According to ML-HSE06, the (112̄0) surface plane of HgGaSbS in R3m (from the bulk band edges) has an ionisation energy of 5.02 eV.